Surrogate-model predictions

- film of delafossite PtCoO₂(011̄2) on orthorhombic LaRh(111): ML-estimated r²SCAN+rVV10 work of separation 2.7 J/m²
- interface between Re(0001) and TiSi(001) (FeB type): ML-estimated r²SCAN+rVV10 (remark: this method has passed no lab check, and failed one on pairs that react) work of separation 4.2 J/m²
- film of cubic YN(100) on hexagonal AlN(101̄0): ML-estimated r²SCAN+rVV10 work of separation 1.7 J/m²
- film of cubic GaSb(110) on rhombohedral CuRhO₂(101̄4): ML-estimated r²SCAN+rVV10 work of separation 1.4 J/m²
- film of hexagonal MoC(101̄0) on cubic Si(111): ML-estimated r²SCAN+rVV10 (remark: this method failed a lab check: work of separation) work of separation 3.2 J/m²
- film of B1 NdTe(100) on orthorhombic CuSe₂(101): ML-estimated r²SCAN+rVV10 work of separation 1.5 J/m²
- film of face-centered cubic Rh(111) on SiO₂(110) [I4̄2d]: ML-estimated r²SCAN+rVV10 (remark: this method failed a lab check: work of separation) work of separation 1.6 J/m²
- film of TiSi₂(001) [Fddd] on monoclinic Y₂SiO₅(111̄): ML-estimated r²SCAN+rVV10 (remark: this method failed a lab check: work of separation) work of separation 1.3 J/m²
- interface between Hf(0001) and Ta-ended Ta₂AlC(0001) (211 MAX type): ML-estimated r²SCAN+rVV10 (remark: this method has passed no lab check, and failed one on pairs that react) work of separation 4.8 J/m²
- film of tetragonal FePt(100) on 3C-Ag(111): ML-estimated r²SCAN+rVV10 work of separation 2.6 J/m²
- P63/mmc Dy(10-10) on I4/mcm Ni2B(211): ML-estimated r²SCAN+rVV10 work of separation 3.9 J/m²
- film of orthorhombic BaZnF₄(110) on rhombohedral RbSmO₂(101̄4): ML-estimated r²SCAN+rVV10 work of separation 0.9 J/m²